Learned estimates of DFT results for materials that may not exist (not calculations)

Ca5Ga2P6 (Pbam); ML-DFT-r2SCAN; zero-point energy: 39 meV/atom
Si6BiB3 (P4_12_12); ML-DFT-r2SCAN; zero-point energy: 72 meV/atom
TlScTe2 (R-3m); ML-r²SCAN+rVV10; zero-point energy: 19 meV/atom
Mn3Al6Co10Te6O40 (P-1); ML-r²SCAN+U; zero-point energy: 74 meV/atom
Na2SnWO6 (sodium tin tungsten oxide) (P-1); ML-DFT-r2SCAN; zero-point energy: 64 meV/atom
Pt5Sb4 (platinum antimonide) (R-3m); ML-DFT-r2SCAN; zero-point energy: 21 meV/atom
antimony tetroxide (Pnma); ML-r²SCAN+rVV10; zero-point energy: 67 meV/atom
Np5Te4 (neptunium telluride) (I4/m); ML-DFT-r2SCAN; zero-point energy: 17 meV/atom
KTiFeMoP4 (Cmm2); ML-DFT-r2SCAN; zero-point energy: 44 meV/atom
NaBiTiO4 (sodium bismuth titanium oxide) (P4/nmm); ML-DFT-r2SCAN; zero-point energy: 58 meV/atom
ZnCrTeO6 (P-31c); ML-DFT-r2SCAN; zero-point energy: 73 meV/atom
Ca7B6PbO18 (Fmmm); ML-DFT-r2SCAN; zero-point energy: 89 meV/atom
RhCuPO4 (I-4); ML-DFT-r2SCAN; zero-point energy: 80 meV/atom
CaZnSi2As4 (I-4); ML-DFT-r2SCAN; zero-point energy: 37 meV/atom
Ba2YSc3Zn6Ga4S20 (Cmc2_1); ML-r²SCAN+rVV10; zero-point energy: 39 meV/atom
Cs2Sr4HfAlTlSe11 (P-42m); ML-r²SCAN+rVV10; zero-point energy: 23 meV/atom
Sr-Rh-Bi compound Sr3RhBi (C2/m); ML-r²SCAN+rVV10; zero-point energy: 17 meV/atom
SrCrP2O7 (P-1); ML-r²SCAN+U; zero-point energy: 89 meV/atom
samarium niobate (C2/c); ML-DFT-r2SCAN; zero-point energy: 66 meV/atom
Cu2MnZrS4 (copper manganese zirconium sulfide) (I-42m); ML-DFT-r2SCAN; zero-point energy: 36 meV/atom
AgGaTe2 (I-42d); ML-r²SCAN+rVV10; zero-point energy: 22 meV/atom
ZnPS4 (C2/m); ML-r²SCAN+rVV10; zero-point energy: 47 meV/atom
SrAgAs (strontium silver arsenide) (Pnma); ML-DFT-r2SCAN; zero-point energy: 20 meV/atom
Pb5SnTi4O15 (lead tin titanium oxide) (Cmm2); ML-DFT-r2SCAN; zero-point energy: 56 meV/atom
Ca2Zn2SbAsF2 (P4mm); ML-DFT-r2SCAN; zero-point energy: 32 meV/atom
Fe3Co2Au3O12 (iron cobalt gold oxide) (P4/mbm); ML-DFT-r2SCAN; zero-point energy: 67 meV/atom
Sr2CaMgAl2F14 (C2/c); ML-DFT-r2SCAN; zero-point energy: 58 meV/atom
zirconium diphosphide (Pnma); ML-DFT-r2SCAN; zero-point energy: 47 meV/atom
bismuth nitride (P6_3mc); ML-DFT-r2SCAN; zero-point energy: 48 meV/atom
Cu2Se2W (C2/m); ML-r²SCAN+rVV10; zero-point energy: 29 meV/atom
Ca2CuP2 (calcium copper phosphide) (Cmmm); ML-DFT-r2SCAN; zero-point energy: 36 meV/atom
Sr6TaNb2Mo2WO18 (I4/mmm); ML-DFT-r2SCAN; zero-point energy: 58 meV/atom